Compound  Symmetry  Functional  Interband part of Im ε(ω) at a photon energy of 5 eV
Ag₅Pt₅Y₂  Pmmm  ML-DFT (r2SCAN)  5.22
GaCoZn₁₄  Amm2  ML-DFT (r2SCAN)  3.12
GaCu2Sb3Ir2Pd6  P4/mmm  ML-DFT (r2SCAN)  7.54
K₂Re₃SiHg₂Au₂  C2/m  ML-DFT (r2SCAN)  6.56
Co₂SrGe  R-3m  ML-DFT (r2SCAN)  5.06
Sc₆Ge₃As₂Se  I2₁2₁2₁  ML-DFT (r2SCAN)  8.9
Y6CO2Si2  C2/m  ML-DFT (r2SCAN)  6.02
Ce₂Al₃Si₂Ru₂Pt₇  I4/mmm  ML-DFT (r2SCAN)  8.00